Values estimated by a neural network for possibly hypothetical materials (not first-principles results)

ML-r2SCAN with HSE06 band edges run on Ca2In deposited on AlN(10-10) (remark: this method failed a lab check) finished: φBn = 2.6 eV
ML-r2SCAN+rVV10 run on Hf(0001) on Ti-ended Ti3SiC2(0001) (312 MAX structure) (remark: this method failed a lab check) finished: work of separation W_sep = 4.2 J m⁻²
ML-r²SCAN run on SrCdZn2As4 in P21, (001) surface finished: surface energy γ = 0.5 J m⁻²
ML-r²SCAN run on scandium tin boride Sc3SnB5 in No. 166 finished: Drude plasma energy ħΩ_p = 4.2 eV
ML-r²SCAN run on VCrB4 in I-4m2 finished: Drude plasma energy ħΩ_p = 3.5 eV
ML-r2SCAN+rVV10 run on indium sulfide In2S3 in No. 9, (010) surface, from the bulk band edges finished: E_vac − E_VBM = 6.2 eV
ML-r²SCAN run on lanthanum hafnium zinc silicide LaHf2Zn3Si3 in No. 8 finished: bulk modulus = 113 GPa
ML-r²SCAN run on Sc6Mn2Al3Re6Ru in P-1 finished: Drude plasma energy ħΩ_p = 2.0 eV
ML-HSE06 with spin–orbit coupling run on GaAsSb (Sb content 43.75%)/InAlP (In content 56.25%), pseudomorphic on AlAs0.625P0.375(001) (remark: this method failed a lab check) finished: conduction band step from GaAs0.5625Sb0.4375 to In0.5625Al0.4375P = 0.0 eV
ML-r2SCAN+U run on Ti7GeO12 in No. 142 finished: ΔHf = -3.0 eV/atom
ML-r2SCAN, from the Fermi surface run on ScMo in Pm-3m finished: ⟨ωp⟩ = 6.1 eV
ML-r2SCAN+rVV10 with HSE06 band edges run on Pm-3m TmAu(110) on P-4m2 InGaP2(100) [zincblende (110)] (remark: this method failed a lab check; 4f levels left out) finished: φBn = 0.8 eV
ML-HSE run on Sr26MnO27 in Fm-3m, Mn on Sr's site (remark: further charges may be stable) finished: transition level ε(0/−1) measured from the VBM = 3.7 eV
ML-r²SCAN run on yttrium sodium telluride Y4NaTe3 in No. 123 finished: predicted energy gap = 0.0 eV
ML-r²SCAN run on Y-Cu-Sc compound Y6CuSc5 in No. 77, (210) surface finished: work function φ = 3.2 eV
ML-r2SCAN+rVV10 run on Ag(100) [Fm-3m] with an IrO2(100) [P42/mnm] overlayer (remark: this method failed a lab check) finished: work of separation W_sep = 1.8 J m⁻²
ML-r²SCAN run on K-Cu-Bi-Au compound K12CuBi12Au7 in No. 18, (101) surface finished: surface energy γ = 0.2 J m⁻²
ML-r2SCAN+rVV10 run on Ir2S2ICl in No. 25 finished: predicted energy gap = 0.1 eV
ML-r2SCAN+rVV10 with HSE06 band edges run on AuSn4(001) [Ccce] on ZnTe(111)B [F-43m], coincidence cell 2 (remark: this method failed a lab check) finished: φBn = 1.4 eV
ML-r²SCAN run on crystalline WAlN2 on amorphous HfO2 (remark: a learned potential made the glass; this method failed a lab check) finished: EWF = 4.0 eV
ML-r2SCAN+rVV10 with HSE06 band edges run on Pd(111) [Fm-3m] on MgO(100) [Fm-3m], coincidence cell 2 (remark: this method failed a lab check) finished: φBn = 4.1 eV
ML-r2SCAN+rVV10 with HSE06 band edges run on CuZn(110) in contact with GeO2(110) (rutile type) finished: φBn = 0.6 eV
ML-HSE run on Na2Zr2Si4Sn3O18 in No. 5 finished: predicted energy gap = 3.9 eV
ML-HSE run on K2CuS2 in Immm, (001) surface, from the bulk band edges finished: E_vac − E_VBM = 2.9 eV